Compound, Method, Interfacial energy γ [J/m2]
HfNi2Ga contact on ZnTe(110), ML-r²SCAN, 0.65
ZrGa2 contact on F-terminated diamond(111), ML-r²SCAN, -4.22
Mg3La contact on GaN(10-10), ML-r²SCAN, -0.33
TaRh3 contact on CdTe(110), ML-r²SCAN, 1.19
Zn contact on GaN(10-10), ML-r²SCAN, 1.23
Lu contact on GaN(000-1), ML-r²SCAN, -3.98
Nb2AlC on BP(001), ML-r²SCAN, 0.87
Au3Cu contact on 4H-SiC(000-1), ML-r²SCAN, 1.38
Hf5Si3 contact on InAlAs2(110), ML-r²SCAN, 0.69
PdIn contact on Si(111), ML-r²SCAN, 0.50
La on ZnSe(110), ML-r²SCAN, -4.49
CoPt contact on GaP(110), ML-r²SCAN, 0.53
MoNi4 contact on H-terminated diamond(111), ML-r²SCAN, 1.40
YB2 contact on AlGaAs2(001), ML-r²SCAN, 0.27
HfNi2Ga on AlN(10-10), ML-r²SCAN, 1.70
AuGa2 contact on GaN(10-10), ML-r²SCAN, 1.20